Values estimated by a neural network (not calculations).

When the (11-2) surface of RbNb2PSe10 (Pc) is calculated with ML-r²SCAN+rVV10, the specific surface energy is 0.2 J/m^2.
We ran ML-DFT-r2SCAN on the tetragonal germanium arsenide (100) surface and found that its specific surface energy is 0.4 J/m^2.
We ran ML-r²SCAN+rVV10 with HSE06 band edges on HoS(100)/cubic GeTe(111) (remark: this method failed a lab check; 4f levels left out) and found that its n-SBH is 0.0 eV.
When the junction between LaLuO3 and PbZrO3 on SrTiO3(001) is calculated with an ML model of a dielectric-dependent hybrid + SOC (remark: this method failed a lab check), the conduction band discontinuity ΔEc (positive if higher in PbZrO3) is -3.1 eV.
When Fm-3m Ca(100) on Pnma BeAl2O4(100) is calculated with ML-r²SCAN+rVV10 with HSE06 band edges (remark: this method failed a lab check), the n-SBH is 3.2 eV.
We ran ML-DFT-HSE06 on ZnNa2MnAs4 (I-42m) and found that its predicted band gap is 0.0 eV.
We ran ML-r²SCAN+rVV10 on Pm-3m ZrRh3(100) on P4/nmm WO3(001) (remark: this method failed a lab check) and found that its work of separation W_sep is 1.9 J/m^2.
When amorphous Ga-Sb-Te (24 at.% Sb and 21 at.% Te, balance Ga) is calculated with ML-r²SCAN with HSE06's shift (remark: a learned potential made the glass; this method failed a lab check), the predicted Tauc band gap is 0.5 eV.
When Mg3Ni2O5 (C2/m) is calculated with ML-DFT-HSE06, the predicted band gap is 5.0 eV.
When the Na(110)/V3B4(001) interface, fit 2 is calculated with ML-r²SCAN+rVV10 (remark: this method failed a lab check), the work of separation W_sep is 1.2 J/m^2.
When a single chromium impurity atom in fcc indium is calculated with ML-DFT-r2SCAN, the solution enthalpy referenced to the pure solute element is 0.8 eV.
When the junction between ZnCdSe (Zn fraction 0.375) and In0.125Al0.5625Ga0.3125As0.375Sb0.625 on InP(001) is calculated with ML-HSE06 + SOC (remark: this method failed a lab check), the conduction band discontinuity ΔEc (positive if higher in In0.125Al0.5625Ga0.3125As0.375Sb0.625) is 0.9 eV.